Predictions of a model fitted to DFT for real and hypothetical materials:

- Na6MnF8 (space group Fm-3m): ML-r²SCAN+U estimated VBM–CBM gap 3.78 eV